Neural-network predictions (not calculations).

With ML-DFT (r2SCAN), we obtain for Y6Zn2Ga3Sn4Pd30 (P1) a longitudinal sound velocity v$_{L}$ of 4.44 km/s.